Estimated by a model fitted to DFT

Compound	Functional	Remark	Work per unit area to separate the interface into two free surfaces [J/m2]
TlErS₂(0001)/silicon(111)	ML-estimated r2SCAN+rVV10	-	0.73
Pnma SrRuO3(010) on Pm-3m TlBr(110)	ML-estimated r2SCAN+rVV10	this method failed a lab check: work of separation	0.71